Estimates for ideal, clean interfaces

Calculations on the monoclinic TaS₃(102̄)/tetragonal NbTe₄(100) interface with ML-predicted r2SCAN+rVV10 yield a work of separation (WoS) of 0.21 J m-2. With ML-predicted r2SCAN+rVV10, we obtain for the tetragonal Fe₂B(101)/hexagonal Re(101̄1) interface a work of separation (WoS) of 5.09 J m-2. Calculations on the cubic TmAu(110)/tetragonal Pr₂O₂Te(101) interface with ML-predicted r2SCAN+rVV10 (remark: this method failed a lab check: work of separation) yield a work of separation (WoS) of 1.1 J m-2. With ML-predicted r2SCAN+rVV10, we obtain for a film of CuAu(101) on LaPO₄(001) (monazite structure) (remark: this method failed a lab check: a work of adhesion's change between two substrates) an interfacial cleavage energy of 0.7 J m-2.